K2Te(111) covered by NbP(001) | ML-r²SCAN+rVV10 with HSE06 band edges (remark: this method failed a lab check) | electron injection barrier: -0.08 eV